Predictions of a model fitted to DFT for known or invented materials (not first-principles results).

crystal  theory  remark  ΔEc (second layer relative to the first layer) [eV]
LaGaO3/PbTiO3 interface, coherently strained to (001)-oriented PbZr0.25Ge0.75O3  an ML model of a dielectric-dependent hybrid + SOC  this method failed a lab check  -2.15
β-Al0.5In0.25Ga1.25O3/β-Al1.5Ga0.5O3 interface, coherently strained to (010)-oriented β-In0.25Ga1.75O3  an ML model of a dielectric-dependent hybrid + SOC  this method failed a lab check  1.14
KTaO3/PbSnO3 interface, coherently strained to (001)-oriented PrScO3  an ML model of a dielectric-dependent hybrid + SOC  this method failed a lab check  -0.05
β-Al0.75In0.5Ga0.75O3/β-Al0.25Ga1.75O3 interface, coherently strained to (010)-oriented β-Al1.25Ga0.75O3  an ML model of a dielectric-dependent hybrid + SOC  this method failed a lab check  0.43
SrHf0.75Ti0.25O3/PbHfO3 interface, coherently strained to (001)-oriented SrZrO3  an ML model of a dielectric-dependent hybrid + SOC  this method failed a lab check  -0.30
LaScO3/Ba0.5Sr0.5Hf0.75Sn0.25O3 on LaInO3(001)  an ML model of a dielectric-dependent hybrid + SOC  this method failed a lab check  -0.18
SrTi0.75Ge0.25O3/CaHfO3 on Sr0.5Ca0.5HfO3(001)  an ML model of a dielectric-dependent hybrid + SOC  this method failed a lab check  2.53
BaSn0.25Ti0.75O3/BiYO3 interface, coherently strained to (001)-oriented Ba0.5Pb0.5TiO3  an ML model of a dielectric-dependent hybrid + SOC  this method failed a lab check  1.38
β-Al0.75Ga1.25O3/β-AlGaO3 interface, coherently strained to (010)-oriented β-Al0.25Ga1.75O3  an ML model of a dielectric-dependent hybrid + SOC  this method failed a lab check  0.31
SrTiO3/LaAl0.25Sc0.75O3 interface, coherently strained to (001)-oriented SrTiO3  an ML model of a dielectric-dependent hybrid + SOC  this method failed a lab check  2.65
β-Al0.5Ga1.5O3/β-Al1.5In0.5O3 interface, coherently strained to (001)-oriented β-Al0.75Ga1.25O3  an ML model of a dielectric-dependent hybrid + SOC  this method failed a lab check  0.35
KNbO3/SrGeO3 interface, coherently strained to (001)-oriented PbTiO3  an ML model of a dielectric-dependent hybrid + SOC  this method failed a lab check  -0.70
KNb0.25Sb0.75O3/Sr0.5Pb0.5ZrO3 interface, coherently strained to (001)-oriented BaTiO3  an ML model of a dielectric-dependent hybrid + SOC  this method failed a lab check  2.68
PbHf0.25Sn0.75O3/La0.5Y0.5LuO3 on BaSn0.5Ge0.5O3(001)  an ML model of a dielectric-dependent hybrid + SOC  this method failed a lab check  3.08
Y0.5Bi0.5LuO3/LaGaO3 interface, coherently strained to (001)-oriented PrScO3  an ML model of a dielectric-dependent hybrid + SOC  this method failed a lab check  0.07
BiScO3/La0.5Y0.5GaO3 interface, coherently strained to (001)-oriented PrScO3  an ML model of a dielectric-dependent hybrid + SOC  this method failed a lab check  1.15